Machine-learning estimates, not calculations

surrogate HSE06 run on germanium, Fe at an interstitial site next to Te substituting for Ge finished: pair binding energy at total charge +1 = 0.17 eV